Estimates for ideal, clean interfaces

| Formula | Functional | Work of separation [J/m²] |
|---|---|---|
| Nb<sub>3</sub>Se<sub>4</sub>(11-20) (P6<sub>3</sub>/m) on a Ni<sub>3</sub>Si(100) (Pm-3m) substrate | ML-estimated r²SCAN+rVV10 | 2.07 |